# Output of a DFT surrogate for known or invented materials

At the ML-r2SCAN meta-GGA level, the (011) surface plane of KAgZn2As2S6 [No. 23] shows an ionization potential of 5.13 eV.

At the ML-r2SCAN meta-GGA level, amorphous Fe83P10Cr7 (remark: a learned potential made the glass) shows a formation energy of 0.05 eV/atom.

At the ML-r2SCAN meta-GGA level, Ba4SiAs4 [No. 137] shows an electron effective mass of 0.72 m_e.

According to ML-r2SCAN+rVV10, double-layer CuC6N6H4O2 (remark: this method failed a lab check) has a work of separation of 0.263 J/m².

At the ML-r2SCAN meta-GGA level, Ca3Pd3Ge2 [No. 62] shows a plasma frequency of 2.55 eV.

According to ML-r2SCAN meta-GGA, amorphous Mg57S43 oxynitride with 16% N (remark: a learned potential made the glass) has an estimated gap with tail states of 3.47 eV.

According to ML-r2SCAN+rVV10, the (100) surface plane of ScInS3 [No. 141] has an ionization potential of 6.24 eV.

According to ML-r2SCAN on a learned potential's paths, O migration by the interstitial mechanism in AuHf8O7 [Cmmm] (path: the easiest) has a migration barrier of 1.66 eV.

According to ML-r2SCAN+rVV10, amorphous Si43Y29C28 oxynitride with 15% N (remark: a learned potential made the glass) has a Young's modulus of 87 GPa.

According to ML-r2SCAN+rVV10, the (0001) surface plane of Sr2MnF6 [No. 147] has an ionization potential of 5.19 eV.

According to ML-r2SCAN+rVV10 with HSE06 band edges, 1L ZrNCl/Os(10-10) (remark: this method failed a lab check) has an electron barrier of 0.21 eV.

According to ML-HSE06 hybrid DFT, Co8Mo6Os3Pt27 [No. 123] has an estimated band gap of 0.00 eV.